Estimated by a model fitted to DFT

ML-predicted HSE06 gives Si on the Hf sublattice adjacent to one In atom in place of a host Hf atom in o-HfO2 (space group Pca21) a stabilization energy of the pair in In_Hf(-1) + Si_Hf(-1) → In_Hf–Si_Hf(-2) of 0.12 eV.